Estimates for ideal, clean interfaces

[ML-predicted r2SCAN+rVV10] Ti5Si3 (0001) grown on TlInS2 (0001) (remark: this method failed a lab check: work of separation): interface separation energy = 1.38 J m⁻²
[ML-predicted r2SCAN+rVV10] Pt3Ge2 (101) grown on CaI2 (0001) (remark: this method failed a lab check: work of separation): interface separation energy = 0.33 J m⁻²
[ML-predicted r2SCAN+rVV10] Pd13Te3 (100) grown on Ca4Bi2O (001) (remark: this method failed a lab check: work of separation): interface separation energy = 1.79 J m⁻²
[ML-predicted r2SCAN+rVV10] Fm-3m ZrB12(111) on P63/mmc MgMoN2(0001) (remark: this method failed a lab check: work of separation): interface separation energy = 2.83 J m⁻²
[ML-predicted r2SCAN+rVV10] Fm-3m YH2(111) on Fd-3m Bi2Ir2O7(111): interface separation energy = 3.71 J m⁻²
[ML-predicted r2SCAN+rVV10] V3B2 (201) grown on LiH (100) (remark: this method failed a lab check: work of separation): interface separation energy = 1.55 J m⁻²
[ML-predicted r2SCAN+rVV10] AlAs (110) grown on OsSi (100): interface separation energy = 2.21 J m⁻²
[ML-predicted r2SCAN+rVV10] Ag (100) grown on MoSi2 (101): interface separation energy = 2.38 J m⁻²
[ML-predicted r2SCAN+rVV10] P-62m Pt2Ge(10-10) on P63/mmc Sr(10-10): interface separation energy = 2.79 J m⁻²
[ML-predicted r2SCAN+rVV10] Cu (111) grown on MnIr (110): interface separation energy = 3.7 J m⁻²
[ML-predicted r2SCAN+rVV10] Rh (100) grown on CuS2 (100): interface separation energy = 2.85 J m⁻²
[ML-predicted r2SCAN+rVV10] CuS (0001) grown on AlTi4N3 (0001): interface separation energy = 4.9 J m⁻²
[ML-predicted r2SCAN+rVV10] Fm-3m Ag(111) on R-3m Cs2O(0001) (remark: this method failed a lab check: work of separation): interface separation energy = 0.51 J m⁻²
[ML-predicted r2SCAN+rVV10] GaP (100) grown on CdCN2 (01-12): interface separation energy = 0.8 J m⁻²
[ML-predicted r2SCAN+rVV10] Al3Sc(111) on Y2Si2O7(110) (thortveitite structure) (remark: this method failed a lab check: a work of adhesion's change between two substrates): work of interfacial separation per unit area = 1.12 J m⁻²
[ML-predicted r2SCAN+rVV10] NiSb (0001) grown on Nb (100): interface separation energy = 4.62 J m⁻²
[ML-predicted r2SCAN+rVV10] AuSn (0001) grown on Hf3AlN (001): interface separation energy = 3 J m⁻²
[ML-predicted r2SCAN+rVV10] Fm-3m Cu(111) on Pmc21 ScAlN2(010) [wurtzite (10-10)] (remark: this method failed a lab check: work of separation): interface separation energy = 1.97 J m⁻²
[ML-predicted r2SCAN+rVV10] AgMg (110) on TiO2 (100) (rutile structure) (remark: this method failed a lab check: a work of adhesion's change between two substrates): work of interfacial separation per unit area = 1.24 J m⁻²
[ML-predicted r2SCAN+rVV10] Fe3O4 (100) grown on Nb (110): interface separation energy = 2.98 J m⁻²
[ML-predicted r2SCAN+rVV10] MoSi2 (001) grown on HgPo (110): interface separation energy = 1.54 J m⁻²
[ML-predicted r2SCAN+rVV10] Pnma GdGaO3(110) on P63/mmc LiO(0001): interface separation energy = 1.6 J m⁻²
[ML-predicted r2SCAN+rVV10] Ru (0001) on LaOCl (001) (matlockite type) (remark: this method failed a lab check: a work of adhesion's change between two substrates): work of interfacial separation per unit area = 0.86 J m⁻²
[ML-predicted r2SCAN+rVV10] PbTe (100) grown on trigonal Pr2O3 (0001): interface separation energy = 0.6 J m⁻²
[ML-predicted r2SCAN+rVV10] PtGe (001) grown on Pt2Ge3 (100): interface separation energy = 2.63 J m⁻²
[ML-predicted r2SCAN+rVV10] HfSiO4 (110) grown on RbN3 (112): interface separation energy = 0.62 J m⁻²
[ML-predicted r2SCAN+rVV10] Pm-3m LaPb3(111) on P63/mmc Mg(0001): interface separation energy = 1.21 J m⁻²
[ML-predicted r2SCAN+rVV10] Ho (0001) grown on CaIn2P2 (0001) (remark: this method failed a lab check: work of separation): interface separation energy = 2.41 J m⁻²
[ML-predicted r2SCAN+rVV10] cubic La2O3 (110) grown on Pb2O3 (100): interface separation energy = 1.46 J m⁻²
[ML-predicted r2SCAN+rVV10] cubic CdSe (111)A grown on MnTe (0001): interface separation energy = 1.08 J m⁻²
[ML-predicted r2SCAN+rVV10] Pm-3m TaIr3(111) on Pm-3m HfIr3(100): interface separation energy = 5.63 J m⁻²
[ML-predicted r2SCAN+rVV10] Fm-3m Mg2Ge(110) on I-42m Cu2CdSnTe4(001): interface separation energy = 0.8 J m⁻²